Surrogate-model predictions

| compound | theory | separation work [J m-2] |
|---|---|---|
| LaZn5(10-10) on top of Cd(0001) | estimated r²SCAN+rVV10 | 1.61 |
| monoclinic HfZrO4(001) [ferroelectric hafnia (100)] on top of Pr2O2S(0001) | estimated r²SCAN+rVV10 | 1.44 |